Values estimated by a neural network for known or invented materials:

tetragonal KBa3Sr4Ir4Os4O24 (P-42m), neutral vacancy on the oxygen sublattice by ML-r2SCAN meta-GGA => vacancy-induced change in total magnetic moment 0.026 μ_B